Machine-learning estimates for materials that may not exist.

* Ag4P2S7 (C2/c), N on S's site, in the growth that favours it most: ML-r2SCAN with HSE06 band edges (remark: further charges may be stable) ΔH_f (E_F = E_VBM + E_g/2) 1.20 eV